# Properties predicted by machine learning for known or invented materials

Calculations on the SrCN$_2$(01$\bar{1}$2)/Fe$_3$Al$_2$Si$_3$(001) interface with ML-r2SCAN+rVV10 (remark: this method failed a lab check) yield a work of interfacial separation of 1.20 J m-2.
Calculations on the CaO(100)/Pd(111) interface with ML-r2SCAN+rVV10 (remark: this method failed a lab check) yield a work of interfacial separation of 1.23 J m-2.